Estimates from a network trained on simulations (not simulated directly).

Ir(111) bonded to LiCl(110)
functional: ML-r2SCAN+rVV10 with HSE06 band edges
n-type barrier height: 4.38 eV

monolayer Bi2Te3 on Ta2Se
functional: ML-r2SCAN+rVV10
unrelaxed work of separation W_sep: 0.30 J/m^2

Os(0001) bonded to AlPO4(10−12)
functional: ML-r2SCAN+rVV10 with HSE06 band edges
n-type barrier height: 3.07 eV

amorphous Zr0.7Ga0.3O1.85 on InAlAs2
functional: ML-r2SCAN with hybrid band edges
remark: a learned potential made the glass; this method failed a lab check
electron injection barrier: 1.28 eV

Li2CaY4O12 in R-3
functional: ML-HSE06 hybrid DFT
predicted bandgap: 5.42 eV

Au(110) contact to ML Bi2Te3
functional: ML-r2SCAN+rVV10 with HSE06 band edges
remark: this method failed a lab check
n-type barrier height: -0.67 eV

BiCoGa2O12Pb2 in P-1, point defect V_Co, in the growth that favours it most
functional: ML-r2SCAN with HSE06 band edges
remark: further charges may be stable
formation energy (EF = Eg/2): 4.38 eV

La6Pd5Sb in P4/mmm
functional: ML-r2SCAN meta-GGA
shear elastic modulus: 18.3 GPa

CeHSe in I41md
functional: ML-HSE06 hybrid DFT
optical permittivity ε_opt: 7.00

MoO6SrV (100) in P1, from the bulk band edges
functional: ML-HSE06 hybrid DFT
E_vac − E_VBM: 6.78 eV

ScTi5Zn6 in Immm
functional: ML-r2SCAN meta-GGA
free-carrier plasma frequency: 2.18 eV

β-Al1.25In0.5Ga0.25O3/β-(InxGa1−x)2O3 (x = 0.125) heterostructure grown on β-Al1.5Ga0.5O3(−201)
functional: an ML model of a dielectric-dependent hybrid+SOC
remark: this method failed a lab check
CBO (β-In0.25Ga1.75O3 − β-Al1.25In0.5Ga0.25O3): -0.62 eV